Calculated results with some random noise added

{"compound": "HfZrO4", "space_group": "Pc", "system": "nearest-neighbor pair of substitutional Mg on the Hf sublattice and F at an O site, an ordered alloy", "method": "approximate HSE06", "remark": "the host may rearrange around F_O–Mg_Hf(+1)", "transition level above valence band (+1/-1) [eV]": 1.78}